Estimates, from a fitted model

For each compound: ML-estimated Debye temperature [kelvins]; ML-estimated formation enthalpy [eV/atom]; ML-estimated thermal conductivity [W/(cm K)]; ML-estimated rigidity [GPa]
LaCuGa2 310 -0.54 0.158 41.8
Ti4Fe3Rh 440 -0.42 0.235 73
Ti0.008Nb0.792CoSb 370 -0.36 0.061 74
Tm2Sb 230 -1.0 0.089 39.2
ScPbAu2 150 -0.56 0.212 21.3
TmBiSSeO 210 -1.8 0.0123 32.6
SnPt2 220 -0.45 0.385 49.1
La2GdAl4 290 -0.51 0.078 38.6
CsFe2V2 230 0.09 0.063 22.8
Ag50Eu13B22 210 -0.08 0.119 30.4
Tb5Co2B6 400 -0.55 0.0469 75
Ti2Li2CoGaSi2 530 -0.56 0.086 77
B0.15P0.85 390 -0.11 0.128 26.9
YRhC2 440 -0.45 0.136 77
LaRh4F12 280 -2.2 0.0170 25.6
Y2Tb2Si2N 340 -1.1 0.0467 59
BaCu2SnO4 300 -1.7 0.0242 30.3
Sr2CuTe0.22W0.78O6 (I4/m, tetragonal) 370 -2.4 0.0244 57
NiAg2GeSe4 (Ama2) 180 -0.24 0.0050 14.6
Hf4In5Se13 180 -1.1 0.0096 18.1
PtPd5 270 -0.02 0.59 53
Na2YBi 200 -0.51 0.058 17.5
BaMg2As2 320 -1.1 0.0495 35.9
Gd2Te2O7 320 -2.5 0.0182 39.7
Ce2W4O11 380 -2.6 0.0456 68
C4Co13Er4 400 -0.33 0.093 77
Ca0.1Sr0.9Pd3P 230 -0.8 0.164 41.0
ErMn2Fe10 400 -0.03 0.110 74
RhSi2 390 -0.50 0.421 49.0
CaAg0.06Cu1.8P2 340 -0.67 0.180 48.8
YCrTeO6 520 -2.4 0.053 79
AlSiBr 250 -0.64 0.089 16.3